# Predictions of a model fitted to DFT

C10H7BrClNO in #2, (113) surface plane
functional: ML-r2SCAN+rVV10
surface energy σ: 0.13 J m⁻²

zinc-blende AlSb(110)/tetragonal TiAl(101) interface
functional: ML-r2SCAN+rVV10
remark: this method failed a lab check
W_sep: 1.75 J m⁻²